Rough figures, taken from calculations and perturbed at random

- 2H-AlN, N–Ga defect pair ($\mathrm{N_{i}}$–$\mathrm{Ga_{Al}}$): approximate hybrid DFT (HSE06) trap level E$_t$ − E$_v$ (+1/0) 2.38 eV
- monoclinic HfO$_2$, F–Sn defect pair ($\mathrm{F_{i}}$–$\mathrm{Sn_{Hf}}$): approximate hybrid DFT (HSE06) (remark: Sn_Hf–F_i can rearrange into a lower defect) trap level E$_t$ − E$_v$ (-1/-3) 3.96 eV
- InGaZnO4 in P2/m, N on O's site next to interstitial F, an ordered alloy: approximate hybrid DFT (HSE06) (remark: N_O–F_i can rearrange into a lower defect) trap level E$_t$ − E$_v$ (-1/-2) 2.34 eV
- alpha-quartz SiO2 in P3221, S on O's site next to S on O's site: approximate hybrid DFT (HSE06) trap level E$_t$ − E$_v$ (+1/0) 2.36 eV
- alpha-quartz GeO2 in P3121, N on O's site next to Y on Ge's site: approximate hybrid DFT (HSE06) (remark: N_O–Y_Ge can rearrange into a lower defect; the host may rearrange around N_O–Y_Ge(+1); the host may rearrange around N_O–Y_Ge(+2)) trap level E$_t$ − E$_v$ (+2/+1) 1.87 eV
- monoclinic HfZrO$_4$ in Pc, vacancy–Si defect pair ($\mathrm{V_{O}}$–$\mathrm{Si_{Hf}}$), chemically ordered alloy: approximate hybrid DFT (HSE06) trap level E$_t$ − E$_v$ (0/-1) 4.99 eV
- 4H-SiC in P6$_3$mc, O–C defect pair ($\mathrm{O_{i}}$–$\mathrm{C_{Si}}$): approximate hybrid DFT (HSE06) (remark: C_Si–O_i can rearrange into a lower defect; at or just beyond a band edge in HSE06) trap level E$_t$ − E$_v$ (0/-2) 3.2 eV
- alpha-Al$_2$O$_3$, H–C defect pair ($\mathrm{H_{i}}$–$\mathrm{C_{O}}$): approximate hybrid DFT (HSE06) trap level E$_t$ − E$_v$ (+1/0) 3.07 eV
- wurtzite GaN in P63mc, vacancy of Ga next to a vacancy of N: approximate hybrid DFT (HSE06) (remark: a lower state of v_Ga–v_N(+2) may be missing) trap level E$_t$ − E$_v$ (+2/+1) 0.72 eV
- cubic GaAs, Si–N defect pair ($\mathrm{Si_{Ga}}$–$\mathrm{N_{As}}$): approximate hybrid DFT (HSE06) trap level E$_t$ − E$_v$ (+1/-1) 0.76 eV